{"compound": "ZnGa2Ti", "space_group": "Fmm2", "method": "ML-DFT (r2SCAN)", "solar absorptance of an opaque sample [%]": 45.2}
{"compound": "MgCaSb", "space_group": "Pmmn", "method": "ML-DFT (r2SCAN)", "solar absorptance of an opaque sample [%]": 61.2}
{"compound": "InTi10Hf21", "space_group": "Cmcm", "method": "ML-DFT (r2SCAN)", "solar absorptance of an opaque sample [%]": 39.5}
{"compound": "Pt7Pd2Sr3", "space_group": "R-3m", "method": "ML-DFT (r2SCAN)", "solar absorptance of an opaque sample [%]": 37.7}
{"compound": "Sc2PtAl", "space_group": "Pmm2", "method": "ML-DFT (r2SCAN)", "solar absorptance of an opaque sample [%]": 44.2}
{"compound": "Ca2Au3Sn", "space_group": "Fmmm", "method": "ML-DFT (r2SCAN)", "solar absorptance of an opaque sample [%]": 37.9}
{"compound": "ScAsSe", "space_group": "I4/mmm", "method": "ML-DFT (r2SCAN)", "solar absorptance of an opaque sample [%]": 47.8}
{"compound": "Ti10C9Bi", "space_group": "P3m1", "method": "ML-DFT (r2SCAN)", "solar absorptance of an opaque sample [%]": 46.6}
{"compound": "Sn2Pt3Sb", "space_group": "C2/c", "method": "ML-DFT (r2SCAN)", "solar absorptance of an opaque sample [%]": 36.9}
{"compound": "LaPt3Si2", "space_group": "C2/m", "method": "ML-DFT (r2SCAN)", "solar absorptance of an opaque sample [%]": 43.2}
{"compound": "Ir2NiZr", "space_group": "Fm-3m", "method": "ML-DFT (r2SCAN)", "solar absorptance of an opaque sample [%]": 38.3}
{"compound": "ZnPd5Y6", "space_group": "Cmmm", "method": "ML-DFT (r2SCAN)", "solar absorptance of an opaque sample [%]": 38.9}
{"compound": "Co8Ti", "space_group": "I4/mmm", "method": "ML-DFT (r2SCAN)", "solar absorptance of an opaque sample [%]": 35.0}
{"compound": "BiZn2Rh5La2", "space_group": "P4/mbm", "method": "ML-DFT (r2SCAN)", "solar absorptance of an opaque sample [%]": 45.2}
{"compound": "AlCo2La", "space_group": "Pmmn", "method": "ML-DFT (r2SCAN)", "solar absorptance of an opaque sample [%]": 40.6}
{"compound": "Al2Cu2MgBa", "space_group": "P-42m", "method": "ML-DFT (r2SCAN)", "solar absorptance of an opaque sample [%]": 37.7}